Surrogate-model predictions

rhombohedral LiNbO3(11-20) on a hexagonal PrBr3(11-20) substrate / surrogate r2SCAN+rVV10 / work of separation 0.43 J/m²
α-V2C(111) on a tetragonal NbPd3(112) substrate / surrogate r2SCAN+rVV10 / work of separation 3.81 J/m²
δ-NbN(100) on a rhombohedral Sb(0001) substrate / surrogate r2SCAN+rVV10 / work of separation 0.8 J/m²
rock-salt ThP(100) on a cubic CdS(100) substrate / surrogate r2SCAN+rVV10 (remark: this method failed a lab check: work of separation) / work of separation 1.38 J/m²
fcc Au(111) on an orthorhombic LiB3O5(210) substrate / surrogate r2SCAN+rVV10 (remark: this method failed a lab check: work of separation) / work of separation 0.49 J/m²
trigonal La2O2S(01-11) on an orthorhombic Ba3P4(010) substrate / surrogate r2SCAN+rVV10 / work of separation 0.61 J/m²
cubic Sc3InN(100) on a tetragonal NbP(001) substrate / surrogate r2SCAN+rVV10 / work of separation 3.14 J/m²
monoclinic Nb6C5(11-1) on a tetragonal PbF4(001) substrate / surrogate r2SCAN+rVV10 (remark: this method failed a lab check: work of separation) / work of separation 6.38 J/m²
hexagonal ScB2(0001) on a hexagonal La(0001) substrate / surrogate r2SCAN+rVV10 / work of separation 4.18 J/m²
cubic CoSi2(111) on a body-centered tetragonal In(101) substrate / surrogate r2SCAN+rVV10 / work of separation 1.69 J/m²
hexagonal Ti5Si3(10-10) on a tetragonal Ta2Se(001) substrate / surrogate r2SCAN+rVV10 / work of separation 1.99 J/m²
Pnnm FeAs2(101) on F-43m CdS(100) / surrogate r2SCAN+rVV10 / work of separation 1.28 J/m²